- interface between Al3Sc(111) and InTaO4(010) (wolframite type): ML-r2SCAN+rVV10 with HSE06 band edges barrier height Φ_Bn 1.2 eV